Calculated results with some random noise added

Compound & Symmetry & System & Theory & Trap level E$_{t}$ − E$_{v}$ (+/0) [eV] \\
\hline
ordered Hf$_{0.5}$Zr$_{0.5}$O$_{2}$ & Pc, No. 7 & defect pair of Al incorporated on the Hf sublattice and F incorporated on the O sublattice (AlHf–FO), modeled as an ordered alloy & approximate HSE06 & 0.77 \\